Approximate values: calculated results with some random noise added.

Going by approximate dielectric-dependent hybrid + spin-orbit coupling, the band offset CBM(second layer) − CBM(first layer) for the BiScO3/YSc0.75In0.25O3 interface (substrate: BiScO3(001)) (remark: this method failed a lab check: barrier for electrons) should be about 2.13 eV.
With approximate hybrid DFT (HSE06), the (+1/0) charge transition level above the VBM for Cl on S's site next to Cl on S's site in 2H-MoS2 (P63/mmc) is 0.6 eV.
For the β-Al0.75In0.5Ga0.75O3/β-Al1.25In0.5Ga0.25O3 interface (substrate: β-Al0.75In0.5Ga0.75O3(−201)), approximate dielectric-dependent hybrid + spin-orbit coupling gives the band offset CBM(second layer) − CBM(first layer) as about 0.44 eV.
Checked the approximate hybrid DFT (HSE06) (-1/-2) charge transition level below the CBM for a N monovacancy neighboring Si at the B position in hexagonal boron nitride and got 0.4 eV.
In this work, the band offset CBM(top layer) − CBM(bottom layer) for a Sb2Te3/MoSi2N4 heterobilayer at the approximate r2SCAN+rVV10 with HSE06 band edges level is -0.77 eV.
Approximate DFT (r2SCAN) | the Fe–vacancy pair moving on the B sublattice in zinc-blende boron arsenide (F-43m, cubic, -3 charge state, unpaired electrons: 1) (remark: If the spin changes on the way, to 3 unpaired electrons, the barrier in r2SCAN could be as low as 2.51 eV; In HSE06 the form with 3 unpaired electrons is 0.38 eV lower, and its own barrier is 2.86 eV; In r2SCAN, in the smaller cell, this record's own spin lies at only 2.30 eV at the highest saddle of the path with 3 unpaired electrons) | ΔE_m for 3D migration | about 3.42 eV
Applied to a half-Heusler YPtSb(100)/tetragonal TeO2(101) junction, approximate r2SCAN+rVV10 with HSE06 band edges gives the band offset CBM(film) − CBM(substrate) as -0.24 eV.
The work of separation with slabs frozen at the interface geometry for the a-ZrO2–crystalline TaWN2 interface, interfacial oxygen 7 nm⁻² (remark: a learned potential made the glass), according to approximate DFT (r2SCAN), is about 4.07 J/m^2.
The approximate DFT (r2SCAN) dopant energy difference (Si0.75Ge0.25 interior minus Si interior) for selenium substituted for germanium or silicon at the interface of Si0.75Ge0.25 grown on Si(110) (at a coverage of 1.19 × 10¹⁴ atoms cm⁻²) (remark: the alloy is an ordered stand-in) is about 0.0 eV.
The segregation energy at the most favorable site for mercury in ruthenium at 600 K, according to approximate DFT (r2SCAN), is about -0.90 eV.
Checked the approximate r2SCAN+rVV10 with HSE06 band edges band offset CBM(top layer) − CBM(bottom layer) for an arsenene/BiClTe heterobilayer and got about 0.33 eV.
At the approximate hybrid DFT (HSE06) level, the metastable (+3/+2) charge transition level below the CBM for C on O's site next to a vacancy of O in α-quartz SiO2 (P3221) (remark: C_O–v_O(+2) has rearranged away from the named sites; the host may rearrange around C_O–v_O(+2); a lower state of C_O–v_O(+2) may be missing; C_O–v_O(+2) may not be converged) is about 7.29 eV.
Next is Cu migration by the interstitial mechanism in La2O3 (P-3m1, hexagonal, charge +2, unpaired electrons: 1) (remark: The lowest form's or the saddle's largest moves, in the smaller cell and then in HSE06, add up to over 0.8 Å, so HSE06's value is less sure), where approximate DFT (r2SCAN) puts the 3D migration energy E_m (upper bound) at about 1.5 eV.
According to approximate hybrid DFT (HSE06), the pair binding energy (neutral defects, energy cost of separating the pair) for a F interstitial defect neighboring Sn at the Si position in quartz (silica) (P3221, trigonal) (remark: Sn_Si–F_i can rearrange into a lower defect; F_i can rearrange into a lower defect) equals 0.35 eV.
If you need the pair binding energy (neutral defects, energy cost of separating the pair) for substitutional Au neighboring substitutional Al in c-silicon, approximate hybrid DFT (HSE06) gives 1.42 eV.
